Surrogate-model predictions

Compound & Space group & Case & Method & Result \\
\hline
monoclinic hafnium dioxide & P21/c & P-on-O substitution complexed with a Ta-on-Hf substitution (P_O–Ta_Hf) & ML-HSE06 & association energy (positive if bound) for Fermi energy at the conduction band edge 0.34 eV \\
cubic yttrium(III) oxide & - & Al-on-Y substitution complexed with Na at an interstitial site (Al_Y–Na_i) & ML-predicted HSE06 & association energy (positive if bound) for (Al_Y–Na_i)^{0} formed from Al_Y^{-} + Na_i^{+} 0.8 eV \\